Rough figures, taken from calculations and perturbed at random

monoclinic HfO2, F_O-Sn_Hf complex / approximate HSE06 / binding energy (positive if they attract) (between neutral defects) 1.39 eV